Machine-learning estimates, not calculations

At the ML-estimated HSE06 hybrid DFT level, Ta on In's site next to interstitial O in bixbyite In2O3 [Ia-3] shows an association energy for Ta_In⁺² + O_i⁻² -> (Ta_In–O_i)⁰ (positive means attraction) of 2.27 eV. According to ML-predicted HSE06 hybrid DFT, C on O's site next to interstitial N in ceria (CeO2) [Fm-3m] (remark: shallow levels aren't counted) has a (-3/-1) defect level above the top of the valence band of 3.32 eV. According to ML-HSE06 hybrid DFT, the Fe_i–Pd_Si complex in 4H-SiC has an association energy for Pd_Si⁰ + Fe_i⁺² -> (Pd_Si–Fe_i)⁺² (positive means attraction) of 0.92 eV. At the ML-predicted HSE06 hybrid DFT level, the V_Ga–Cl_N complex in wurtzite GaN shows an association energy for Cl_N⁺² + V_Ga⁰ -> (Cl_N–V_Ga)⁺² (positive means attraction) of 2.26 eV. According to ML-predicted HSE06 hybrid DFT, Zr on W's site next to interstitial F in 2H-WS2 [P63/mmc] has an association energy for Fermi energy at mid-gap (positive means attraction) of -0.31 eV. At the surrogate HSE06 hybrid DFT level, vanadium interstitial migration in fluorite-type CaF2 [Fm-3m] (q=+5) shows a migration barrier of 2.43 eV. At the ML-predicted HSE06 hybrid DFT level, the Cu_i–Li_Si complex in Si-I (remark: shallow levels aren't counted) shows a (-1/0) defect level above the top of the valence band of 0.98 eV. At the ML-HSE06 hybrid DFT level, the Co_i–P_S complex in 2H-MoS2 [P63/mmc] shows an association energy for Fermi energy at the conduction band edge (positive means attraction) of 0.42 eV. According to ML-HSE06 hybrid DFT, Be on Mg's site next to Sc on Mg's site in MgO [Fm-3m] (remark: shallow levels aren't counted) has a (0/+1) defect level above the top of the valence band of 5.82 eV. According to surrogate HSE06 hybrid DFT, Hf migration by the vacancy mechanism in BAs [F-43m] (zinc-blende, on B's site, paired with a vacancy of B, charge 0) has a migration barrier of 3.95 eV. According to surrogate HSE06 hybrid DFT, F on N's site next to Si on N's site in h-BN [P63/mmc] has an association energy for Fermi energy at mid-gap (positive means attraction) of 2.73 eV. At the surrogate HSE06 hybrid DFT level, the Nb_Ge–Al_Ge complex in tetragonal GeO2 shows an association energy for neutral defects (positive means attraction) of 4 eV. At the ML-r2SCAN meta-GGA level, palladium interstitial migration in tetragonal SnO [P4/nmm] (q=0) shows a migration barrier of 0.72 eV. At the ML-estimated HSE06 hybrid DFT level, the V_In–Be_Zn complex in InGaZnO4 [P2/m] (ordered alloy phase) shows an association energy for neutral defects (positive means attraction) of 0.18 eV. At the ML-estimated HSE06 hybrid DFT level, the V_Hf–Al_Si complex in HfSiO4 [I41/amd] (remark: shallow levels aren't counted) shows a (-1/0) defect level above the top of the valence band of 1.38 eV. According to ML-r2SCAN meta-GGA, B migration by the interstitial mechanism in BeO [P63mc] (wurtzite, charge +1) has a migration barrier of 1.09 eV. At the ML-HSE06 hybrid DFT level, the In_Ge–Ga_Ge complex in zinc-blende Si0.5Ge0.5 [F-43m] (ordered alloy phase) shows an association energy for Ga_Ge⁻¹ + In_Ge⁻¹ + 2 h⁺ -> (Ga_Ge–In_Ge)⁰ (positive means attraction) of 0.02 eV. According to ML-estimated r2SCAN meta-GGA, diffusion of the Sn_Si-V_Si complex in orthorhombic NiSi [Pnma] has a migration barrier of 1.98 eV. At the ML-HSE06 hybrid DFT level, vanadium in an interstitial position adjacent to copper in an interstitial position in monoclinic HfO2 [P21/c] shows an association energy for Fermi level at the host's own trapped hole's level (positive means attraction) of -1.49 eV. At the surrogate HSE06 hybrid DFT level, the Mn_i–I_O complex in rutile SnO2 (remark: shallow levels aren't counted) shows a (+1/+2) defect level above the top of the valence band of 2.26 eV. According to surrogate HSE06 hybrid DFT, the F_i–La_Al complex in zinc-blende AlAs (remark: shallow levels aren't counted) has a (-1/+1) defect level above the top of the valence band of 0.55 eV. At the estimated HSE06 hybrid DFT level, the P_Si–Ge_Si complex in α-quartz SiO2 shows an association energy for Ge_Si⁰ + P_Si⁺¹ -> (Ge_Si–P_Si)⁺¹ (positive means attraction) of 0.09 eV. According to surrogate r2SCAN meta-GGA, F migration by the interstitial mechanism in SrTiO3 [I4/mcm] (tetragonal, charge -1) has a migration barrier of 1.2 eV. At the ML-HSE06 hybrid DFT level, the Fe_i–K_Ga complex in β-Ga2O3 [C2/m] shows an association energy for Fermi level at the host's own trapped hole's level (positive means attraction) of 0.08 eV.